Crystal, Symmetry, Case, Functional, Remark, Ionisation energy [eV]
RbKSn2Br6, R3, (10-11) surface, ML-r2SCAN+rVV10, -, 5.51
tetragonal HgMgP4Sn2, #82, (120) face, ML-r2SCAN+rVV10, -, 5.36
monoclinic O6Pt2SnZn, #10, (11-1) face, ML-r2SCAN, -, 5.77
tetragonal HPSr2, #129, (001) face, ML-r2SCAN, -, 3.08
monoclinic NaPrSbTe3, #5, (100) face, ML-r2SCAN+rVV10, 4f levels left out, 4.48
rhombohedral Al2ClHSSe, #166, (12-32) face, ML-r2SCAN+rVV10, -, 6.64
tetragonal AlLiTe4Zn2, #111, (110) face, ML-r2SCAN+rVV10, -, 5.59
monoclinic Ca3(AsO4)2 (calcium arsenate), #14, (10-2) face, ML-r2SCAN, -, 6.35
Ga2GeCl2O8, P21/c, (010) surface, ML-r2SCAN, -, 7.85
rhombohedral MoS4W, #166, (0001) face, ML-r2SCAN+rVV10, -, 5.58
rhombohedral Cu3(PO4)2 (copper phosphate), #146, (02-21) face, ML-r2SCAN, -, 6.92
orthorhombic Bi2O3 (bismuth(III) oxide), #56, (100) face, ML-r2SCAN, -, 5.22
tetragonal TmNbO4 (thulium niobate), #88, (110) face, ML-r2SCAN, 4f levels left out, 6.92
La4C9, I-43d, (111) surface, ML-r2SCAN, -, 3.11
monoclinic SnTe2 (tin ditelluride), #14, (100) face, ML-r2SCAN+rVV10, -, 5.21
cubic Fe2O4Sr, #227, (310) face, ML-r2SCAN, -, 4.13